1. Na3CuTe2 (space group Ibam): ML-HSE06 with spin-orbit coupling where it matters, averaged at 300 K, over all directions average hole effective mass (HSE06) 0.95 m_0